# Learned estimates of DFT results for real and hypothetical materials

| Crystal | Space group | Functional | Elastic modulus c66 [GPa] |
|---|---|---|---|
| Sc3Ti3Ga5Au | Immm | ML-r²SCAN | 79.7 |
| Hf₄InAl | C2/m | ML-r²SCAN | 83.0 |
| Y4Sc2Mn3FeSi6Rh8 | I4mm | ML-r²SCAN | 86.6 |
| Zn₄SnTe₄Se | I4̄ | ML-r2SCAN+rVV10 | 23.8 |
| CaMgZr₃BeN₆ | Cm | ML-r²SCAN | 116.0 |
| Tb₆GaSiGe | C222 | ML-r²SCAN | 43.3 |
| Pb₃Te₂TiO₉ | Cm | ML-r²SCAN | 40.9 |
| Y₆In₃Bi₉Te₅Se | I4mm | ML-r2SCAN+rVV10 | 45.1 |
| Y4SbTe3 | I4/mmm | ML-r2SCAN+rVV10 | 15.3 |
| Sc₁₉Rh₉C₈O₂₀ | P4/nmm | ML-r²SCAN | 121.4 |
| CsCuAu₂S₂ | C2/m | ML-r2SCAN+rVV10 | 7.4 |
| SrAg₂TeO₆ | Pccm | ML-r²SCAN | 32.8 |
| Y₃Mg₂LaPt₂Zn | Amm2 | ML-r²SCAN | 43.2 |
| SmThGa8Cu | Cmmm | ML-r²SCAN | 49.6 |
| Sr₂YPdO₆ | P2₁/c | ML-r²SCAN | 75.2 |
| KTa₃O₈ | Ibam | ML-r²SCAN | 70.5 |